Surrogate-model predictions for possibly hypothetical materials (not simulated directly):

monolayer h-BN on PdBi2
functional: ML-r2SCAN+rVV10
unrelaxed W_sep: 0.27 J/m^2

ZrTe3 (001)/Cu (110), fit 3
functional: ML-r2SCAN+rVV10
remark: this method failed a lab check
work per unit area to separate the interface into two free surfaces: 1.37 J/m^2

Pnma LaYO3(001) on Pnma PbCl2(001)
functional: ML-r2SCAN+rVV10 with HSE06 band edges
valence band offset of LaYO3 with respect to PbCl2: 0.57 eV

monolayer MoSSe (S side down) on AuAl2(111)
functional: ML-r2SCAN+rVV10 with HSE06 band edges
remark: this method failed a lab check
n-type Schottky barrier: 0.38 eV